Machine-learning estimates, not calculations

ML-predicted r2SCAN+rVV10 run on C15 ScNi₂(100)/tetragonal W₅Si₃(100) stack finished: work of separation = 4.15 J/m2